1. Fm-3m Pt(110) on P4/nmm WO3(001): ML-r2SCAN+rVV10 with HSE06 band edges (remark: this method failed a lab check) Schottky barrier height for electrons -0.47 eV
2. plutonium thorium silver selenide PuTh<sub>7</sub>Ag<sub>8</sub>Se<sub>32</sub> (space group #132): ML-r2SCAN+rVV10 ω<sub>p</sub> 1.41 eV
3. sodium thallium indium oxide Na<sub>3</sub>Tl<sub>2</sub>InO<sub>6</sub> (space group #12): ML-r²SCAN ε<sub>inf</sub> 4.31
4. Ba5Al2Sb6 (space group Pbam), (111) surface, from the bulk band edges: ML-HSE valence band maximum below the vacuum level 3.47 eV
5. amorphous Si0.68B0.32O0.96N0.59: ML-r2SCAN+rVV10 (remark: a learned potential made the glass) mass density (ρ) 2.35 g/cm3
6. AgFe<sub>3</sub>H<sub>6</sub>O<sub>14</sub>Se<sub>2</sub> (space group #166): ML-r2SCAN+U (remark: without LO-TO splitting) maximum zone-center phonon frequency (no LO-TO splitting) 3555 cm⁻¹
7. CuAl(001) contact to CuGaSe<sub>2</sub>(103): ML-r2SCAN+rVV10 with HSE06 band edges (remark: this method failed a lab check) Schottky barrier height for electrons 0.60 eV
8. GeRe<sub>2</sub>VW<sub>10</sub> (space group #51): ML-r²SCAN estimated bandgap 0.00 eV